Values estimated by a neural network (not simulated directly):

U$_2$AlC in #160
functional: ML-DFT-r2SCAN
bulk over shear modulus: 1.67

Y$_3$Rh$_9$Sn$_3$Sb$_2$ in #2
functional: ML-DFT-r2SCAN
bulk over shear modulus: 2.42

ErPt$_6$Ga$_3$ in #167
functional: ML-DFT-r2SCAN
bulk over shear modulus: 3.06

V$_5$Mo$_4$Y in #191
functional: ML-DFT-r2SCAN
bulk over shear modulus: 3.26

Mn$_3$Co$_{14}$Si$_9$ in #216
functional: ML-DFT-r2SCAN
bulk over shear modulus: 1.94

CaSc$_2$Si$_2$BPt$_4$ in #148
functional: ML-DFT-r2SCAN
bulk over shear modulus: 2.62

MnCoIn in I4/mmm
functional: ML-DFT-r2SCAN
bulk over shear modulus: 1.84

BaCuGe$_3$ in #107
functional: ML-DFT-r2SCAN
bulk over shear modulus: 1.64